These calculated values have been blurred a little, so none is exact.

Checked the approximate r²SCAN dopant–vacancy binding energy (positive for a bound pair) for Ir-vacancy-assisted migration of Ir-site Si in Ir and got 0.05 eV.
For He migration by the interstitial mechanism in CaF2 (Fm-3m, fluorite-type, charge 0), approximate HSE06 gives the migration barrier in all three dimensions as about 1.54 eV.
Evaluating the ideal work of separation (W_sep) for Im-3m W(110) on P212121 Ag2GeO3(011) (remark: this method failed a lab check: work of separation) with approximate r2SCAN+rVV10 gives about 3.9 J m⁻².
If approximate HSE06 is used for interfacial Cd occupying Al or Ga lattice sites in the Al0.25Ga0.75As/GaAs(001) heterostructure (1.56×10¹⁴ cm⁻²), the resulting impurity energy difference (Al0.25Ga0.75As bulk minus GaAs bulk) is about -0.01 eV.
Going by approximate r2SCAN+rVV10 with HSE06 band edges, the band offset VBM(SiC2N4) − VBM(InSb) for SiC2N4(110)/InSb(110) should be -2.29 eV.
If you need the band offset VBM(As2Se3) − VBM(AuBr) for As2Se3(010)/AuBr(001), approximate r2SCAN+rVV10 with HSE06 band edges gives -0.3 eV.
